Approximate values from a learned model for materials that may not exist:

non-crystalline Si75H18C7 (mass density 2.280 g cm⁻³) / ML-r²SCAN+rVV10 (remark: a learned potential made the glass) / Young's modulus: 106 GPa
non-crystalline Ta6As17Te41S36 (at.%) / ML-r²SCAN+rVV10 (remark: a learned potential made the glass) / Young's modulus: 19.1 GPa